{"compound": "La3PdIn3As2", "space_group": "Imm2", "method": "ML-DFT-r2SCAN", "ħω_p (max) [eV]": 2.88}
{"compound": "La2Rh4MgSi3", "space_group": "P-4m2", "method": "ML-DFT-r2SCAN", "ħω_p (max) [eV]": 3.96}
{"compound": "NiPd4Zn", "space_group": "C2/m", "method": "ML-DFT-r2SCAN", "ħω_p (max) [eV]": 5.51}
{"compound": "Ta5Nb5Cr4Fe10", "space_group": "R-3m", "method": "ML-DFT-r2SCAN", "ħω_p (max) [eV]": 1.99}
{"compound": "P2Pt2Al3Ge", "space_group": "Cm", "method": "ML-DFT-r2SCAN", "ħω_p (max) [eV]": 4.48}
{"compound": "Sc3S2IrSn3", "space_group": "P-62m", "method": "ML-DFT-r2SCAN", "ħω_p (max) [eV]": 4.04}
{"compound": "Ca2MgAl3", "space_group": "R-3m", "method": "ML-DFT-r2SCAN", "ħω_p (max) [eV]": 5.55}
{"compound": "CuMg3Sn2S8", "space_group": "Imm2", "method": "ML-DFT-r2SCAN", "ħω_p (max) [eV]": 1.28}
{"compound": "La2ZrCu3", "space_group": "P4/mmm", "method": "ML-DFT-r2SCAN", "ħω_p (max) [eV]": 4.74}
{"compound": "Sm2ZnGa3", "space_group": "Fmmm", "method": "ML-DFT-r2SCAN", "ħω_p (max) [eV]": 4.16}
{"compound": "TiNi5Ir6", "space_group": "C2/m", "method": "ML-DFT-r2SCAN", "ħω_p (max) [eV]": 4.30}
{"compound": "BaNiP", "space_group": "P6_3/mmc", "method": "ML-DFT-r2SCAN", "ħω_p (max) [eV]": 4.99}